Estimates, from a fitted model

# ML-estimated formation enthalpy [eV/atom]; ML-estimated Debye temperature [kelvins]; ML-estimated bulk modulus [gigapascals]; ML-estimated thermal conductivity [W/(m K)]; ML-estimated hardness [GPa]
Sn₉Se₁₁ (tin selenide) (P6₃/m, no. 176): -0.41 180 33.1 1.9 1.1
Sr₃N₂ (strontium nitride): -0.70 292 61 2.4 3.4
AgCSeN: 0.33 132 16.5 1.0 1.2
CsIF₂: -2.0 137 15.2 0.69 0.8
Sr₀.₈Ba₀.₂O₂ (strontium barium oxide): -2.2 370 82 1.5 3.5
V₂S₂O₃: -1.8 329 35.8 2.9 4.3
MnCuBr₄ (manganese copper bromide): -0.8 144 15.2 1.8 1.2
Ta₃Ru intermetallic: -0.30 320 243 32 8
NdIn4AsP4: -0.58 277 68 3.0 4.0
Tl(AgTe)₂: -0.16 115 32.6 4.9 0.8
CrMnO₂ (chromium manganese oxide): -2.0 481 142 6.5 6.6
SrAl intermetallic: -0.24 271 32.3 6.9 2.1
HS: -0.12 220 7.8 2.7 0.64
Ag₂FeO₄ (silver iron oxide): -0.67 287 94 2.3 4.0
FBr: -0.58 144 9.6 1.3 0.75
K₂TeO₈Cl₂: -0.9 230 20.5 1.2 1.0
LaTe₅ (lanthanum telluride): -0.78 155 32.2 13 1.2
LaCd₂Cl₂ (lanthanum cadmium chloride) (C2/m, no. 12): -1.5 194 41.9 19 1.3
K₈Zn₃SnCl₁₆ (potassium zinc tin chloride): -1.9 192 16.2 0.64 0.78
Gd₅S₃ (gadolinium sulfide) (P6₃/mcm, no. 193): -1.7 225 71 3.9 2.9
Co₂MnPt intermetallic: -0.24 357 187 57 3.4
Rb₂CrS₄ (rubidium chromium sulfide): -1.0 175 16.0 1.1 1.2
SrNa₂SiO₄ (P6₃cm, no. 185): -2.8 466 74 2.0 4.8
YAl₄Rh intermetallic: -0.73 453 111 21 7.3